{"formula": "Ca2Y4Tl3Te7Pt", "sg": "P2/m", "xc": "ML-r2SCAN+rVV10", "unscreened Drude ħω_p [eV]": 1.8}
{"formula": "SrMgPt2Si2", "sg": "P-3m1, No. 164", "xc": "ML-DFT-r2SCAN", "unscreened Drude ħω_p [eV]": 5.7}
{"formula": "Pt3TlAs", "sg": "P4/nmm, No. 129", "xc": "ML-r2SCAN+rVV10", "unscreened Drude ħω_p [eV]": 3.4}
{"formula": "Hf2MgSi3", "sg": "Amm2, No. 38", "xc": "ML-DFT-r2SCAN", "unscreened Drude ħω_p [eV]": 3.6}
{"formula": "ZrTaZn4", "sg": "Pmc2_1, No. 26", "xc": "ML-DFT-r2SCAN", "unscreened Drude ħω_p [eV]": 2.7}
{"formula": "Ba3Pt4Sn4", "sg": "I-43m", "xc": "ML-DFT-r2SCAN", "unscreened Drude ħω_p [eV]": 2.8}
{"formula": "YSc2Ga2", "sg": "P4/mbm, No. 127", "xc": "ML-DFT-r2SCAN", "unscreened Drude ħω_p [eV]": 2.8}
{"formula": "Sc4RuCo", "sg": "P2/m, No. 10", "xc": "ML-DFT-r2SCAN", "unscreened Drude ħω_p [eV]": 2.6}
{"formula": "Pd4Au3Ga2", "sg": "C2/m, No. 12", "xc": "ML-DFT-r2SCAN", "unscreened Drude ħω_p [eV]": 6.1}
{"formula": "LiRh2Cu2", "sg": "P4mm", "xc": "ML-DFT-r2SCAN", "unscreened Drude ħω_p [eV]": 4.9}
{"formula": "HfAg4Zn5", "sg": "P4/mmm, No. 123", "xc": "ML-DFT-r2SCAN", "unscreened Drude ħω_p [eV]": 6.7}
{"formula": "Sc3Re4Al8", "sg": "Fm-3m, No. 225", "xc": "ML-DFT-r2SCAN", "unscreened Drude ħω_p [eV]": 2.3}